Machine-learning estimates, not calculations

According to surrogate r²SCAN+rVV10, Pm-3m LaSn3(100) on P21/m Ir4Si5(100) has an interfacial work of separation of 2.1 J/m2.